These calculated values have been blurred a little, so none is exact.

The value we adopt for the approximate HSE06 charge-state transition level (3+/2+) referenced to the VBM of a N_O-Ag_Zn pair in wurtzite ZnO is 0.5 eV.
In the case of a N_O-C_O pair in HfZrO₄ (Pc, No. 7, ordered arrangement of the alloy atoms) (remark: a level of C_O–N_O may be missing), the charge-state transition level (0/−) referenced to the VBM from approximate PBE0 is 4.3 eV.
We report the approximate PBE0 charge-state transition level (2+/+) referenced to the VBM for a Zr_Al-B_Al pair in wurtzite AlN as 0.88 eV.
What does approximate PBE0 give for the charge-state transition level (3−/4−) referenced to the VBM of a Va_O-Li_Be pair in alpha-BeO (remark: Li_Be–v_O(-3) is lower with its parts further apart; some electrons of Li_Be–v_O(-4) may be the host's own; Li_Be–v_O(-4) has rearranged away from the named sites; Li_Be–v_O(-4) may not be converged)? 9.4 eV.
With the approximate HSE06 functional, the charge-state transition level (2−/3−) referenced to the VBM for a Va_O-La_Hf pair in hafnon (HfSiO₄) works out to 7.30 eV.
What does approximate PBE0 give for the charge-state transition level (+/0) referenced to the VBM of N on O's site next to Zn on Ga's site in β-Ga2O3 (C2/m) (remark: N_O–Zn_Ga(+1) is lower with its parts further apart; N_O–Zn_Ga(+1) has rearranged away from the named sites; the host may rearrange around N_O–Zn_Ga(+1))? 2.6 eV.
With the approximate HSE06 functional, the charge-state transition level (−/2−) referenced to the VBM for an Oᵢ-Va_Ge pair in diamond-cubic Ge works out to 0.41 eV.
As for a Va_O-Sc_Zr pair in monoclinic ZrO₂ (P2₁/c, No. 14), the charge-state transition level (+/0) referenced to the VBM with approximate PBE0 comes out at 3.91 eV.
The approximate PBE0 value of the charge-state transition level (+/0) referenced to the VBM for La on Hf's site next to Ta on Hf's site in HfO2 (Pca21) is 1.01 eV.
